Estimated by a model fitted to DFT

[ML-hybrid DFT (HSE06)] monoclinic HfO2 (space group P21/c), interstitial Cu next to interstitial O: complex binding energy for Cu_i′ + O_i′′ → (Cu_i–O_i)′′′ (energy released on pairing) = 0.13 eV
[ML-estimated hybrid DFT (HSE06)] CuAu-I ordered In0.5Ga0.5As, calcium-iron pair (CaIn–FeIn), ordered alloy: complex binding energy for n-type limit, EF = Ec (energy released on pairing) = -0.19 eV
[surrogate hybrid DFT (HSE06)] 2H-tungsten disulfide (space group P63/mmc), iron-nitrogen pair (FeW–NS): complex binding energy for EF = Ev + Eg/2 (energy released on pairing) = 0.03 eV
[ML-estimated hybrid DFT (HSE06)] HfZrO4 (space group Pc), Ca on Hf's site next to Y on Hf's site, an ordered alloy: complex binding energy for Ca_Hf′′ + Y_Hf′ → (Ca_Hf–Y_Hf)′′′ (energy released on pairing) = -0.32 eV
[ML-predicted hybrid DFT (HSE06)] quartz (silica) (space group P3221), calcium-selenium pair (CaSi–SeO): complex binding energy for Ca_Si^{×} + Se_O^{×} → (Ca_Si–Se_O)^{×} (energy released on pairing) = 3.86 eV
[ML-estimated hybrid DFT (HSE06)] monoclinic IGZO (space group P2/m), sodium-silicon pair (NaGa–SiIn), ordered alloy: complex binding energy for neutral pair from neutral constituents (energy released on pairing) = 3.18 eV
[estimated hybrid DFT (HSE06)] β-silicon carbide, complex formed by a beryllium substitutional on carbon and a vanadium interstitial: complex binding energy for EF = Ev + Eg/2 (energy released on pairing) = 3.52 eV
[surrogate hybrid DFT (HSE06)] zinc-blende InP (space group F-43m), F on P's site next to Si on In's site: complex binding energy for F_P^{×} + Si_In^{•} + 2 e⁻ → (F_P–Si_In)′ (energy released on pairing) = 0.87 eV
[ML-hybrid DFT (HSE06)] bixbyite In2O3 (space group Ia-3), Li on In's site next to interstitial O: complex binding energy for neutral pair from neutral constituents (energy released on pairing) = 2.46 eV
[ML-estimated hybrid DFT (HSE06)] germanium-I, tungsten-fluorine pair (W_Ge–F_i): complex binding energy for W_Ge^{•} + F_i′ → (W_Ge–F_i)^{×} (energy released on pairing) = 0.61 eV
[ML-predicted hybrid DFT (HSE06)] cubic Y2O3 (space group Ia-3), F on O's site next to Sr on Y's site: complex binding energy for F_O^{•} + Sr_Y′ → (F_O–Sr_Y)^{×} (energy released on pairing) = 0.56 eV
[ML-predicted hybrid DFT (HSE06)] Si2N2O (space group Cmc21), interstitial F next to interstitial Fe: complex binding energy for F_i′ + Fe_i^{×} → (F_i–Fe_i)′ (energy released on pairing) = 0.88 eV
[ML-predicted hybrid DFT (HSE06)] wurtzite zinc monoxide (space group P6₃mc, no. 186), B atom occupying a Zn lattice site next to an As atom occupying a Zn lattice site: complex binding energy for p-type limit, EF = Ev (energy released on pairing) = -0.9 eV
[surrogate hybrid DFT (HSE06)] 2H-MoS2 (space group P63/mmc), As on S's site next to Ga on Mo's site: complex binding energy for As_S^{×} + Ga_Mo^{×} → (As_S–Ga_Mo)^{×} (energy released on pairing) = 0.85 eV
[estimated hybrid DFT (HSE06)] rhombohedral LaAlO3 (space group R-3c), Re on Al's site next to interstitial H: complex binding energy for Re_Al^{•} + H_i^{•} → (Re_Al–H_i)^{••} (energy released on pairing) = 0.01 eV
[ML-predicted hybrid DFT (HSE06)] hexagonal La2O3 (space group P-3m1), C on La's site next to interstitial N: complex binding energy for EF = Ev + Eg/2 (energy released on pairing) = 1.51 eV